Properties predicted by machine learning (not calculations):

When a-Na0.37Si0.34Ba0.29Ox is calculated with ML-r²SCAN+rVV10 (remark: a learned potential made the glass), the gravimetric density is 3.79 g/cc.
We ran ML-r2SCAN meta-GGA on Co–Fe–Ni–B metallic glass (42 at.% Co, 26 at.% Fe, 15 at.% Ni and 17 at.% B) (remark: a learned potential made the glass) and found that its gravimetric density is 8.12 g/cc.
When amorphous Fe57Al27Si16 is calculated with ML-r2SCAN meta-GGA (remark: a learned potential made the glass), the gravimetric density is 5.78 g/cc.
When a-Sn0.51Ga0.28Zn0.21Ox is calculated with ML-r²SCAN+rVV10 (remark: a learned potential made the glass), the gravimetric density is 6.14 g/cc.
We ran ML-r²SCAN+rVV10 on amorphous Ca37Hf32Si31 oxynitride with 30% N (remark: a learned potential made the glass) and found that its gravimetric density is 5.17 g/cc.
We ran ML-r²SCAN+rVV10 on a-In0.75Hf0.16W0.09Ox (remark: a learned potential made the glass) and found that its gravimetric density is 7.37 g/cc.
When amorphous Fe60Co11Ge18W11 is calculated with ML-r2SCAN meta-GGA (remark: a learned potential made the glass), the gravimetric density is 9.52 g/cc.
When amorphous Si54Al37La9 oxynitride with 14% N is calculated with ML-r²SCAN+rVV10 (remark: a learned potential made the glass), the gravimetric density is 3.12 g/cc.
We ran ML-r2SCAN meta-GGA on W–Cu–Ir–B metallic glass (43 at.% W, 36 at.% Cu, 12 at.% Ir and 9 at.% B) (remark: a learned potential made the glass) and found that its gravimetric density is 15.35 g/cc.
When amorphous silicon zirconium oxynitride (Si0.86Zr0.14O1.455N0.364) is calculated with ML-r²SCAN+rVV10 (remark: a learned potential made the glass), the gravimetric density is 2.81 g/cc.
When amorphous Nb90Al10 oxynitride with 50% N is calculated with ML-r²SCAN+rVV10 (remark: a learned potential made the glass), the gravimetric density is 4.92 g/cc.
We ran ML-r²SCAN+rVV10 on a-In0.75Sn0.18W0.07Ox (remark: a learned potential made the glass) and found that its gravimetric density is 6.88 g/cc.
When amorphous Ge20Se29Te51 is calculated with ML-r²SCAN+rVV10 (remark: a learned potential made the glass), the gravimetric density is 5.01 g/cc.
When amorphous Hf32Al31B29La8 oxide is calculated with ML-r²SCAN+rVV10 (remark: a learned potential made the glass), the gravimetric density is 5.58 g/cc.
When a-Sr–Fe–Se (32 at.% Sr, 5 at.% Fe and 63 at.% Se) is calculated with ML-r²SCAN+rVV10 (remark: a learned potential made the glass), the gravimetric density is 4.65 g/cc.
We ran ML-r²SCAN+rVV10 on amorphous Si70Ti30 oxide (remark: a learned potential made the glass) and found that its gravimetric density is 2.53 g/cc.
When a-In–Ge–Se (50 at.% In, 15 at.% Ge and 35 at.% Se) is calculated with ML-r²SCAN+rVV10 (remark: a learned potential made the glass), the gravimetric density is 5.94 g/cc.
When a-Ta0.62Al0.38Ox is calculated with ML-r²SCAN+rVV10 (remark: a learned potential made the glass), the gravimetric density is 6.35 g/cc.
When a-Ta0.48Lu0.39Si0.13Ox is calculated with ML-r²SCAN+rVV10 (remark: a learned potential made the glass), the gravimetric density is 7.69 g/cc.
We ran ML-r²SCAN+rVV10 on amorphous B52Si39Li9 oxide (remark: a learned potential made the glass) and found that its gravimetric density is 2.05 g/cc.
When a-Sr0.57Hf0.36Ta0.07Ox is calculated with ML-r²SCAN+rVV10 (remark: a learned potential made the glass), the gravimetric density is 6.36 g/cc.
We ran ML-r²SCAN+rVV10 on a-Ta0.51Bi0.49Ox (remark: a learned potential made the glass) and found that its gravimetric density is 8.34 g/cc.
We ran ML-r²SCAN+rVV10 on a-Si–As–Te (31 at.% Si, 27 at.% As and 42 at.% Te) (remark: a learned potential made the glass) and found that its gravimetric density is 4.39 g/cc.
We ran ML-r²SCAN+rVV10 on a-Ge–Te–S (11 at.% Ge, 16 at.% Te and 73 at.% S) (remark: a learned potential made the glass) and found that its gravimetric density is 3.01 g/cc.
We ran ML-r²SCAN+rVV10 on amorphous gallium indium zinc oxide (Ga0.67In0.17Zn0.16O1.42) (remark: a learned potential made the glass) and found that its gravimetric density is 5.59 g/cc.
We ran ML-r2SCAN meta-GGA on amorphous Co50Hf15Ti21W14 (remark: a learned potential made the glass) and found that its gravimetric density is 10.92 g/cc.
We ran ML-r²SCAN+rVV10 on amorphous Cd94Si6 oxide (remark: a learned potential made the glass) and found that its gravimetric density is 6.58 g/cc.
When a-Te0.65La0.13Bi0.14Ta0.08Ox is calculated with ML-r²SCAN+rVV10 (remark: a learned potential made the glass), the gravimetric density is 6.19 g/cc.
We ran ML-r²SCAN+rVV10 on a-Si0.65Zn0.28W0.07Ox (remark: a learned potential made the glass) and found that its gravimetric density is 3.22 g/cc.
We ran ML-r²SCAN+rVV10 on amorphous silicon barium gallium oxynitride (Si0.54Ba0.25Ga0.21O1.156N0.326) (remark: a learned potential made the glass) and found that its gravimetric density is 3.91 g/cc.
When amorphous N52Ta48 oxide is calculated with ML-r²SCAN+rVV10 (remark: a learned potential made the glass), the gravimetric density is 5.75 g/cc.
We ran ML-r²SCAN+rVV10 on a-Zr0.65P0.35Ox (remark: a learned potential made the glass) and found that its gravimetric density is 4.29 g/cc.